Crystal & Space group & Theory & Result \\
\hline
MgZnNiSi3O9 & P3 & ML-r2SCAN+U and HSE06 & ion-clamped dielectric constant 2.89 \\
Ca2FeN2 & I4/mmm & ML-r2SCAN and HSE06 & ion-clamped dielectric constant 6.16 \\
Gd2I2KNO & Cmme & ML-r2SCAN meta-GGA & ion-clamped dielectric constant 4.46 \\
GaAl7N8 & Cm & ML-r2SCAN and HSE06 & ion-clamped dielectric constant 4.24 \\
Gd2O9W2 & P-1 & ML-r2SCAN meta-GGA & ε_elec from r2SCAN 4.68 \\
Rb2ClF·2H2O & Pmm2 & ML-HSE06 hybrid DFT & ion-clamped dielectric constant 2.10 \\
As2O6Pt & P1 & ML-PBEsol+U & ion-clamped dielectric constant 4.45 \\
BiCsMoSe5 & Pmna & ML-r2SCAN and r2SCAN+rVV10 & ion-clamped dielectric constant 7.86 \\
As3Ga5Se3 & Pmm2 & ML-HSE06 hybrid DFT & ion-clamped dielectric constant 8.4 \\
Cd4HgTe5 & I-4 & ML-HSE06 hybrid DFT & ion-clamped dielectric constant 7.75 \\
Au2O8Sr5 & I4/mmm & ML-r2SCAN meta-GGA & ion-clamped dielectric constant 4.31 \\
K3LiPa2S6 & C2/m & ML-r2SCAN+U+rVV10 and PBEsol+U & ion-clamped dielectric constant 5.02 \\